Estimates, from a fitted model

Columns: ML-estimated coefficient of linear thermal expansion [ppm/°C]; ML-estimated Debye temperature [kelvin]; ML-estimated room-temperature thermal conductivity [W/(cm K)]; ML-estimated heat of formation [eV/atom]
NdTiInC (P6_3/mmc) is 10.3 320 0.15 -0.58
K2Sn9S11 is 19.8 210 0.009 -0.63
Ga6Sb is 14.7 240 0.17 -0.05
Hf3Si0.19Ge0.81C2 is 7.7 440 0.25 -0.98
Ag3P0.95Ge0.05S4 is 12.4 190 0.0036 -0.28
Zr2InN is 8.8 400 0.21 -1.20
Ti3Si0.16Ge0.84C2 is 8.7 730 0.35 -0.91
Si2Ru2O7 is 5.3 570 0.10 -2.07
VC0.528Ge0.352 (Fm-3m) is 9.2 560 0.21 -0.54
Li0.98I0.02Cl is 46.4 390 0.027 -2.08
V5SiDy2 is 8.9 310 0.038 -0.29
Zn1.4Cu0.6 (Pm-3m) is 20.9 360 1.2 -0.11
Ti0.9Nb0.1 (Cmcm) is 10.0 330 0.12 -0.02
LaH2ClO2 is 17.2 340 0.023 -2.36
Ge4Pd3 is 14.0 280 0.23 -0.40
Al6I is 15.1 340 0.22 -0.15
Mn2PdO3 is 9.6 390 0.059 -1.60
Sr4AlB3O10 is 11.2 440 0.018 -3.19
KZn3ICl6 is 25.0 160 0.0065 -1.50
MgZnGeO4 is 5.8 490 0.047 -2.31
La2Lu6In3C7 is 9.5 290 0.11 -0.53
LuAsSe4 is 12.7 190 0.015 -0.84
SrRh4S8 is 9.8 360 0.033 -0.81
BaCeSi4 is 11.9 310 0.09 -0.59
Cd2Br2O7 is 27.1 250 0.016 -0.47
Fe1.8Zn0.2N0.91 is 12.7 480 0.08 -0.15
K3Ag2Br5 is 35.1 160 0.0068 -1.43
Br3RbSr is 34.6 150 0.008 -2.32
Zr2InSb is 10.6 260 0.12 -0.73
CsTa(AsO4)2 is 11.2 280 0.025 -2.08
Ta2Be2GeB2O12 is 2.6 550 0.041 -2.79
LaH2.4Si0.6 is 13.8 400 0.050 -0.62